Q: What does ML-r2SCAN give for the (211) surface of Ti3S (space group P42/n)?
A: The specific surface energy is 1.81 J m-2.